Approximate values: calculated results with some random noise added.

Our approximate r2SCAN with HSE06 band edges estimate of the barrier height ΦBp for WC on GaN(10-10) (remark: this method failed its lab check) is about 2.20 eV.
In approximate r2SCAN, the bulk-to-interface segregation energy ΔE_seg (In0.5Ga0.5As bulk reference) associated with Sb_As at the In0.5Al0.5As/In0.5Ga0.5As(001) interface (1.44 x 10^14 cm^-2) is about 0.0 eV.
For the F–vacancy pair moving on the O sublattice in α-quartz germanium dioxide (3+ charge state) (remark: The guest and the vacancy have formal charges of one sign, so they may repel, and be kept together only by the definition; In r2SCAN a form with the empty site further from the guest, or the host further rearranged, lies up to 0.2 eV below the lowest compact form), the three-dimensional diffusion barrier (upper limit) at the approximate r2SCAN level of theory is 2.53 eV.
Method: approximate r2SCAN; property: minimum computed energy of the pair at 4.45 Å relative to the pair at its shortest separation (total charge -3); structure: the Ba_Hf–N_O pair in monoclinic hafnium oxide (P2_1/c); value: about -0.42 eV.
Modelling In_Ge or In_Si at the Si0.75Ge0.25/Si(110) interface (1.19 x 10^14 cm^-2) (remark: the alloy is an ordered stand-in) with approximate r2SCAN, one finds that the impurity energy at the interface relative to the Si interior is about -0.10 eV.
Estimated barrier height ΦBp for the RuB2/AlGaSb2(110) contact (remark: this method failed its lab check) (approximate r2SCAN with HSE06 band edges): 0.43 eV.
